Machine-learning estimates, not calculations

- cubic BAs (F-43m), Al on B's site next to a vacancy of B: surrogate HSE06 binding energy (positive if they attract) (Al_B(0) + v_B(-3) → Al_B–v_B(-3)) 0.44 eV
- bixbyite In2O3 (Ia-3), Mn on In's site next to interstitial Na: surrogate HSE06 binding energy (positive if they attract) (Mn_In(0) + Na_i(+1) → Mn_In–Na_i(+1)) 0.17 eV
- wurtzite GaN (P63mc), Mg on Ga's site next to interstitial O: estimated HSE06 (remark: shallow levels aren't counted) transition level above valence band (+1/0) 0.21 eV
- silica (P3221), As interstitial migration, α-quartz, net charge 0: ML-predicted r2SCAN migration barrier 0.76 eV
- zircon-type hafnium silicate, P–Al complex (PO–AlSi): ML-predicted HSE06 (remark: shallow levels aren't counted) transition level above valence band (+6/+4) 0.74 eV
- baddeleyite (zirconia), Sb–Ba complex (SbZr–BaZr): ML-predicted HSE06 binding energy (positive if they attract) (between neutral defects) 2.8 eV
- monoclinic hafnium oxide (P21/c), Ta–P complex (TaHf–PHf): estimated HSE06 (remark: shallow levels aren't counted) transition level above valence band (0/-1) 4.73 eV
- zinc-blende GaP (F-43m), F on P's site next to a vacancy of Ga: estimated HSE06 binding energy (positive if they attract) (F_P(+2) + v_Ga(-2) → F_P–v_Ga(0)) 2.92 eV
- cadmium telluride, H–Al complex (H_i–Al_Cd): ML-HSE06 binding energy (positive if they attract) (Al_Cd(+1) + H_i(-1) → Al_Cd–H_i(0)) 0.77 eV
- zinc telluride, K–C complex (K_i–C_Te): ML-HSE06 (remark: shallow levels aren't counted) transition level above valence band (+1/-1) 0.04 eV
- cubic diamond (carbon), Li–H complex (Li_i–H_i): ML-HSE06 (remark: shallow levels aren't counted) transition level above valence band (+2/+1) 0.16 eV
- aluminum nitride, Te–As complex (TeN–AsN): ML-HSE06 binding energy (positive if they attract) (between neutral defects) 0.31 eV
- hexagonal lanthanum oxide, Mn–Cu complex (Mn_i–Cu_La): ML-estimated HSE06 (remark: shallow levels aren't counted) transition level above valence band (+2/+1) 1.73 eV
- lithium tantalate (R3c), N interstitial migration, rhombohedral, singly negative: ML-predicted HSE06 migration barrier 1.11 eV
- sapphire (alumina), Cr–F complex (Cr_i–F_O): ML-predicted HSE06 binding energy (positive if they attract) (F_O(+1) + Cr_i(+1) → F_O–Cr_i(+2)) -0.29 eV
- zincite (ZnO), complex of La substituting for Zn and K substituting for Zn: ML-estimated HSE06 binding energy (positive if they attract) (K_Zn(-1) + La_Zn(+1) → K_Zn–La_Zn(0)) 0.46 eV
- disilicon dinitride oxide (Cmc21), S interstitial migration, orthorhombic, singly positive: estimated r2SCAN migration barrier 0.76 eV
- alpha-quartz GeO2 (P3121), C on O's site next to Ti on Ge's site: ML-HSE06 binding energy (positive if they attract) (C_O(-1) + Ti_Ge(0) → C_O–Ti_Ge(-1)) -0.02 eV
- CuAu-I ordered InGaAs2 (P-4m2), Si–Sb complex (SiIn–SbIn), compositionally ordered alloy: ML-predicted HSE06 (remark: shallow levels aren't counted) transition level above valence band (+3/+1) 0.56 eV
- copper, Cu-vacancy-assisted migration of Cu-site P: ML-estimated r2SCAN migration barrier 0.76 eV
- gallium arsenide, Li–F complex (Li_i–F_As): ML-predicted HSE06 binding energy (positive if they attract) (F_As(0) + Li_i(+1) → F_As–Li_i(+1)) 0.53 eV
- IGZO (P2/m), Na–Ge complex (NaGa–GeGa), compositionally ordered alloy: ML-estimated HSE06 binding energy (positive if they attract) (between neutral defects) 2.82 eV
- calcium fluoride (Fm-3m), H–C complex (H_i–C_Ca): ML-estimated HSE06 binding energy (positive if they attract) (C_Ca(-2) + H_i(-1) → C_Ca–H_i(-3)) 2.5 eV
- zinc-blende GaSb (F-43m), S on Sb's site next to Zr on Ga's site: ML-HSE06 binding energy (positive if they attract) (S_Sb(-1) + Zr_Ga(+1) → S_Sb–Zr_Ga(0)) 0.78 eV
- 4H-silicon carbide, Ti–Cl complex (TiSi–ClC): ML-predicted HSE06 binding energy (positive if they attract) (between neutral defects) 1.44 eV
- rutile titanium dioxide, O–I complex (O_i–I_O): ML-predicted HSE06 (remark: shallow levels aren't counted) transition level above valence band (+5/+4) 0.56 eV
- wurtzite beryllium oxide, Cr–Li complex (Cr_i–Li_Be): estimated HSE06 binding energy (positive if they attract) (Fermi level at the conduction band's bottom) -0.8 eV
- diamond cubic Si (Fd-3m), interstitial Fe next to interstitial vanadium (V, which isn't a vacancy): estimated HSE06 binding energy (positive if they attract) (Fe_i(0) + vanadium_i(0) → Fe_i–vanadium_i(0)) 0.74 eV
- tetragonal strontium titanate, N–Fe complex (N_i–Fe_Ti): ML-estimated HSE06 (remark: shallow levels aren't counted) transition level above valence band (+1/0) 1.56 eV
- nickel monosilicide (Pnma), Si-vacancy-assisted migration of Si-site Sn, orthorhombic: estimated r2SCAN migration barrier 1.76 eV
- germanium, Hf interstitial migration, singly positive: ML-estimated r2SCAN migration barrier 1.81 eV
- HfZrO4 (Pc), Na on Hf's site next to interstitial H, an ordered alloy: estimated HSE06 binding energy (positive if they attract) (Na_Hf(-3) + H_i(-1) → Na_Hf–H_i(-4)) 0.11 eV